ML-r2SCAN predicts that Ni4TaMg3 (P4/mmm) has an interband part of Im ε(ω) at a photon energy of 5 eV of 6.88.
ML-r2SCAN predicts that AlPt8Ge2 (C2/m) has an interband part of Im ε(ω) at a photon energy of 5 eV of 7.38.
ML-r2SCAN gives Ca2Zn2Mg (C2/c) an interband part of Im ε(ω) at a photon energy of 5 eV of 3.75.
ML-r2SCAN predicts that CaMg3As24Ru24 (R-3m) has an interband part of Im ε(ω) at a photon energy of 5 eV of 10.9.